# ML estimates for materials that may not exist (not simulated directly)

We ran ML-HSE06 on the Ba3InCl3F6(11-20) surface (space group P63/m) (from the bulk band edges) and found that its electron affinity χ is 1.64 eV.
We ran ML-HSE06 on the (10-10) surface of AlInO3 (space group P63cm) (from the bulk band edges) and found that its electron affinity χ is 3.26 eV.